Machine-learning estimates for materials that may not exist (not calculations):

When the (001) surface of Bi2HgSe4 (Cmce) is calculated with ML-r2SCAN+rVV10, the filled surface-state position with respect to the VB maximum is 0.148 eV.

We ran ML-DFT (r2SCAN) on Ge2NbO14Sc3Sr3(03-32) (P321, No. 150) and found that its filled surface-state position with respect to the VB maximum is 0.99 eV.

When Mg3O4V(001) (Cmm2, No. 35) is calculated with ML-DFT (r2SCAN), the filled surface-state position with respect to the VB maximum is 0.177 eV.

We ran ML-DFT (r2SCAN) on CaN2Sn(100) (Pna2_1, No. 33) and found that its filled surface-state position with respect to the VB maximum is 0.465 eV.

We ran ML-r2SCAN+U on F6FeSr(110) (C2/m, No. 12) and found that its filled surface-state position with respect to the VB maximum is 0.258 eV.

When B2O4Sr(110) (C2/c, No. 15) is calculated with ML-DFT (r2SCAN), the filled surface-state position with respect to the VB maximum is 0.474 eV.

We ran ML-r2SCAN+rVV10 on Br5PbTe4(010) (P-1, No. 2) and found that its filled surface-state position with respect to the VB maximum is 0.153 eV.

We ran ML-r2SCAN+U on F6I4Ni3O6(100) (I-43m, No. 217) and found that its filled surface-state position with respect to the VB maximum is 0.291 eV.

When BeIn2Se4(001) (I-4, No. 82) is calculated with ML-r2SCAN+rVV10, the filled surface-state position with respect to the VB maximum is 0.421 eV.

When BiLaMoO6(010) (P2_1/c, No. 14) is calculated with ML-DFT (r2SCAN), the filled surface-state position with respect to the VB maximum is 0.161 eV.

When ErF4K(001) (Pnma, No. 62) is calculated with ML-DFT (r2SCAN), the filled surface-state position with respect to the VB maximum is 0.381 eV.

We ran ML-r2SCAN+U on Fe2O14P4Sr(112) (P-1, No. 2) and found that its filled surface-state position with respect to the VB maximum is 0.99 eV.